Estimates, from a fitted model

# ML-estimated Knoop hardness [gigapascals]; ML-estimated highest optical mode frequency [cm^-1]; ML-estimated total thermal conductivity [W/m·K]; ML-estimated characteristic Debye temperature [K]; ML-estimated formation energy [eV/atom]
ErTe3Fe: 2.1 207 0.99 181 -0.82
Ca2Co15CuNi3Rh2: 5.1 314 26.9 392 -0.07
CoSe0.0001Te0.0039Sb3: 5.2 272 9.6 306 -0.17
Ti11SiGe3C7: 2.9 672 33.7 719 -0.90